Machine-learning estimates, not calculations

We ran ML-estimated hybrid DFT (HSE06) on a complex of germanium on the indium site and phosphorus on the oxygen site in bixbyite indium oxide and found that its binding energy (positive if they attract) (Ge_In(+1) + P_O(+3) → Ge_In–P_O(+4)) is 0.08 eV.
When Zn on Ga's site next to interstitial Cl in zinc-blende GaAs [F-43m] is calculated with ML-estimated hybrid DFT (HSE06) (remark: shallow levels aren't counted), the transition level below conduction band (0/-1) is 0.27 eV.
When a complex of a silicon-site vacancy and an interstitial manganese atom in 4H-silicon carbide is calculated with estimated hybrid DFT (HSE06), the binding energy (positive if they attract) (v_Si(-1) + Mn_i(+1) → v_Si–Mn_i(0)) is 4.55 eV.
When Mg on Ce's site next to interstitial Fe in ceria (CeO2) [Fm-3m] is calculated with ML-predicted hybrid DFT (HSE06) (remark: shallow levels aren't counted), the transition level below conduction band (+2/+1) is 2.3 eV.
We ran ML-predicted DFT (r2SCAN) on migration of the phosphorus interstitial in bulk 2H-tungsten diselenide (q = -1) and found that its migration barrier is 1.09 eV.
We ran ML-predicted hybrid DFT (HSE06) on a complex of silicon on the boron site and an interstitial lithium atom in c-boron nitride and found that its binding energy (positive if they attract) (Fermi level at the conduction band's bottom) is 2.43 eV.
We ran estimated hybrid DFT (HSE06) on Ag on Hf's site next to Nb on Hf's site in HfO2 [Pca21] and found that its binding energy (positive if they attract) (Ag_Hf(-3) + Nb_Hf(-1) → Ag_Hf–Nb_Hf(-4)) is -0.29 eV.
When a complex of lithium on the silicon site and an interstitial manganese atom in zirconium silicate (ZrSiO4) [I41/amd, #141] is calculated with estimated hybrid DFT (HSE06) (remark: shallow levels aren't counted), the transition level above valence band (+2/+1) is 1.68 eV.
When a complex of lithium on the gallium site and an interstitial manganese atom in wurtzite gallium nitride [P63mc, #186] is calculated with surrogate hybrid DFT (HSE06), the binding energy (positive if they attract) (Li_Ga(-1) + Mn_i(+3) → Li_Ga–Mn_i(+2)) is 3.57 eV.
We ran ML-predicted hybrid DFT (HSE06) on a complex of a tungsten-site vacancy and an interstitial fluorine atom in tungstenite (tungsten disulfide) [P63/mmc, #194] (remark: shallow levels aren't counted) and found that its transition level above valence band (-2/-3) is 1.21 eV.
When diffusion of carbon-site ruthenium via carbon vacancies in diamond-cubic carbon (q = +1) is calculated with ML-DFT (r2SCAN), the migration barrier is 8.34 eV.
We ran estimated hybrid DFT (HSE06) on a complex of a substitutional palladium dopant and a substitutional antimony dopant in silicon-I and found that its binding energy (positive if they attract) (Fermi level at the conduction band's bottom) is 0.69 eV.
When diffusion of oxygen-site sulfur via oxygen vacancies in rhombohedral lithium tantalate (q = +2) is calculated with estimated hybrid DFT (HSE06), the migration barrier is 2.01 eV.
We ran ML-hybrid DFT (HSE06) on Y on Mg's site next to interstitial Fe in MgO [Fm-3m] (remark: shallow levels aren't counted) and found that its transition level above valence band (+4/+3) is 0.81 eV.
We ran ML-predicted hybrid DFT (HSE06) on a complex of a native calcium interstitial and an interstitial nitrogen atom in calcium fluoride (CaF2) [Fm-3m, #225] and found that its binding energy (positive if they attract) (Fermi level at mid-gap) is 1.63 eV.
We ran ML-estimated DFT (r2SCAN) on Zr migration by the interstitial mechanism in SnO [P4/nmm] (tetragonal, charge +3) and found that its migration barrier is 1.07 eV.
When a complex of nickel on the aluminum site and an aluminum-site vacancy in wurtzite aluminum nitride [P63mc, #186] is calculated with ML-estimated hybrid DFT (HSE06), the binding energy (positive if they attract) (Ni_Al(-1) + v_Al(-3) → Ni_Al–v_Al(-4)) is -1.12 eV.
When a complex of beryllium on the silicon site and beryllium on the silicon site in quartz (silica) [P3221, #154] is calculated with surrogate hybrid DFT (HSE06) (remark: shallow levels aren't counted), the transition level above valence band (0/-1) is 2.41 eV.
When migration of the tungsten interstitial in bulk 2H-molybdenum disulfide (q = +6) is calculated with estimated DFT (r2SCAN), the migration barrier is 1.61 eV.
When a complex of aluminum on the hafnium site and tantalum on the zirconium site in HZO (HfZrO4) [Pc, #7] (alloy in an ordered configuration) is calculated with ML-predicted hybrid DFT (HSE06) (remark: shallow levels aren't counted), the transition level above valence band (-1/-2) is 5.24 eV.
We ran ML-predicted DFT (r2SCAN) on diffusion of zinc-site niobium via zinc vacancies in wurtzite zinc oxide (q = +1) and found that its migration barrier is 1.79 eV.
When Mn on Si's site next to a vacancy of Si in beta-Si3N4 [P63/m] is calculated with surrogate hybrid DFT (HSE06), the binding energy (positive if they attract) (Mn_Si(-2) + v_Si(-4) → Mn_Si–v_Si(-6)) is -2.31 eV.
When migration of the cobalt interstitial in zinc blende gallium phosphide (q = +2) is calculated with ML-estimated DFT (r2SCAN), the migration barrier is 0.69 eV.
When migration of the hydrogen interstitial in zinc blende boron arsenide (q = +1) is calculated with ML-DFT (r2SCAN), the migration barrier is 0.74 eV.
When diffusion of cadmium-site germanium via cadmium vacancies in zinc blende cadmium telluride (q = 0) is calculated with ML-estimated hybrid DFT (HSE06), the migration barrier is 1.88 eV.
We ran estimated hybrid DFT (HSE06) on a complex of boron on the aluminum site and an interstitial fluorine atom in alpha-alumina (remark: shallow levels aren't counted) and found that its transition level above valence band (+1/0) is 1.16 eV.
We ran ML-estimated DFT (r2SCAN) on C migration by the interstitial mechanism in La2O3 [P-3m1] (hexagonal, charge 0) and found that its migration barrier is 1.55 eV.
When a complex of tin on the zinc site and a zinc-site vacancy in IGZO (InGaZnO4) [P2/m, #10] (alloy in an ordered configuration) is calculated with estimated hybrid DFT (HSE06), the binding energy (positive if they attract) (Sn_Zn(+2) + v_Zn(-2) → Sn_Zn–v_Zn(0)) is 1.76 eV.
We ran ML-estimated hybrid DFT (HSE06) on Te on Ge's site next to a vacancy of Ge in diamond-cubic Ge [Fd-3m] and found that its binding energy (positive if they attract) (Te_Ge(+2) + v_Ge(-2) → Te_Ge–v_Ge(0)) is 2.06 eV.
When a complex of gallium on the arsenic site and molybdenum on the aluminum site in zinc blende aluminum arsenide [F-43m, #216] is calculated with surrogate hybrid DFT (HSE06) (remark: shallow levels aren't counted), the transition level below conduction band (+2/+1) is 2.02 eV.
When migration of the phosphorus interstitial in wurtzite beryllium oxide (q = -1) is calculated with ML-predicted DFT (r2SCAN), the migration barrier is 1.52 eV.
We ran estimated DFT (r2SCAN) on migration of the manganese interstitial in rutile titanium dioxide (q = +3) and found that its migration barrier is 1.23 eV.